formula & space group & system & theory & remark & result \\
\hline
IrZrAs & Imm2 & - & ML-r²SCAN & - & B0 191 GPa \\
Al2O3–SiO2–Y2O3 glass (43.5 mol% Al2O3, 47.3 mol% SiO2, 9.2 mol% Y2O3) & - & - & ML-r²SCAN & a learned potential made the glass & estimated band gap (tail states included) 4.5 eV \\
Rh3Ag/silica & - & - & ML-r²SCAN & a learned potential made the glass & unrelaxed interfacial separation energy per unit area 0.4 J/m2 \\
V9Pt2Sr & R-3m & - & ML-r²SCAN & - & intraband plasma frequency 2.1 eV \\
Ba6TiHf5O18 & R-3m & (0001) surface & ML-r²SCAN & - & specific surface energy 1.1 J/m2 \\
Al2O3–Nb2O5–MgO–CaO glass (41.4 mol% Al2O3, 14.8 mol% Nb2O5, 29.7 mol% MgO, 14.1 mol% CaO) & - & - & ML-r2SCAN with HSE06's shift & a learned potential made the glass; this method failed a lab check & estimated Eg (Tauc) 4.7 eV \\
Zn12CdHg3Te16 & P21 & (201) surface & ML-r²SCAN & - & specific surface energy 0.3 J/m2 \\
AuRh4 & P-4 & (211) face & ML-r2SCAN+rVV10 & - & specific surface energy 2.3 J/m2 \\
ZrTe2 & P6/mmm & (0001) surface & ML-r²SCAN & - & specific surface energy 0.1 J/m2 \\
ZnHfSc & I4mm & - & ML-r²SCAN & - & B0 90 GPa \\
TaNb2Zn3N6 & C2/m & - & ML-r²SCAN & - & intraband plasma frequency 3.6 eV \\
In2CdTe4 & I-4 & - & ML-r²SCAN & - & high-frequency dielectric constant ε∞ 8 \\
Ti3Ba4O10 & Cmce & - & ML-r²SCAN & without LO-TO splitting & highest-frequency Γ mode without LO–TO splitting 801 cm^-1 \\
Zn15Au4Pd & P4/mmm & - & ML-r²SCAN & - & E_form -0.2 eV per atom \\
fcc Rh & - & dilute-limit S incorporation & ML-r²SCAN & - & solution enthalpy referenced to the pure solute element 1.1 eV \\
BiYCa2O6 & P2_1/c & - & ML-r²SCAN & - & rigidity modulus 71 GPa \\